## CaYAgTe3 (R3)
ML-r2SCAN + SOC results
valence spin splitting coefficient α: 0.145 eV Å

## Sr$_4$P$_2$ICl (#11)
ML-r2SCAN + SOC results
valence spin splitting coefficient α: 0.000 eV Å

## K$_6$CaI$_8$ (#71)
ML-r2SCAN + SOC results
valence spin splitting coefficient α: 0.000 eV Å

## Mg3MnH7 (Ama2)
ML-r2SCAN + SOC results
valence spin splitting coefficient α: 0.070 eV Å

## SrMg4O5 (P63/mcm)
ML-r2SCAN + SOC results
valence spin splitting coefficient α: 0.000 eV Å

## C$_{18}$H$_6$Mg$_3$O$_{12}$ (#9)
ML-r2SCAN + SOC results
valence spin splitting coefficient α: 0.045 eV Å

## Cs3AsO4 (Pnma)
ML-r2SCAN + SOC results
valence spin splitting coefficient α: 0.000 eV Å

## CsK$_3$SnO$_4$ (#88)
ML-r2SCAN + SOC results
valence spin splitting coefficient α: 0.000 eV Å

## Na$_2$CuSbS$_4$ (#121)
ML-r2SCAN + SOC results
valence spin splitting coefficient α: 0.087 eV Å

## K$_2$ThTe$_3$Se$_{12}$ (#62)
ML-r2SCAN + SOC results
valence spin splitting coefficient α: 0.000 eV Å

## YInSe2 (Cm)
ML-r2SCAN + SOC results
valence spin splitting coefficient α: 0.165 eV Å

## Rb$_8$O$_3$Br$_2$ (#12)
ML-r2SCAN + SOC results
valence spin splitting coefficient α: 0.000 eV Å

## Tl$_3$Cd$_2$GeF$_9$ (#164)
ML-r2SCAN + SOC results
valence spin splitting coefficient α: 0.000 eV Å

## Li$_4$Cd$_2$SiGeO$_8$ (#25)
ML-r2SCAN + SOC results
valence spin splitting coefficient α: 0.073 eV Å

## FrAs$_4$Se$_2$S$_6$BrO$_2$ (#191)
ML-r2SCAN + SOC results
valence spin splitting coefficient α: 0.000 eV Å

## BaSn$_2$BrF$_5$ (#51)
ML-r2SCAN + SOC results
valence spin splitting coefficient α: 0.000 eV Å

## Ag$_2$HfCl$_6$ (#14)
ML-r2SCAN + SOC results
valence spin splitting coefficient α: 0.000 eV Å

## Na2TlLaI6 (R3)
ML-r2SCAN + SOC results
valence spin splitting coefficient α: 0.147 eV Å

## Li2BaSnSe4 (I-42m)
ML-r2SCAN + SOC results
valence spin splitting coefficient α: 0.101 eV Å

## Rb3Sc(BrO3)6 (Ibca)
ML-r2SCAN + SOC results
valence spin splitting coefficient α: 0.000 eV Å

## F13 Hg3 K1 Rb3 Rh1 (C2/m)
ML-r2SCAN + SOC results
valence spin splitting coefficient α: 0.000 eV Å

## C$_5$H$_5$ClP$_2$ (#14)
ML-r2SCAN + SOC results
valence spin splitting coefficient α: 0.000 eV Å

## CsHf$_6$O$_{11}$N (#15)
ML-r2SCAN + SOC results
valence spin splitting coefficient α: 0.000 eV Å

## TlTe$_3$Se$_4$Cl$_2$ (#2)
ML-r2SCAN + SOC results
valence spin splitting coefficient α: 0.000 eV Å